Machine-learning estimates, not calculations

According to ML-HSE06, a complex of Nb on the Hf site and a C interstitial in polar orthorhombic HfO2 has a binding energy of the neutral pair of 1.09 eV.